Estimated by a model fitted to DFT

Compound; Space group; System; Method; Result
hexagonal boron nitride; -; In substituting for B neighboring In substituting for B; surrogate HSE06; binding energy (positive if they attract) (In_B(0) + In_B(0) → In_B–In_B(0)) -0.07 eV
rutile tin(IV) oxide; P4₂/mnm; Ga substituting for Sn neighboring Ni substituting for Sn; estimated HSE06; binding energy (positive if they attract) (Ga_Sn(-1) + Ni_Sn(-2) → Ga_Sn–Ni_Sn(-3)) -0.68 eV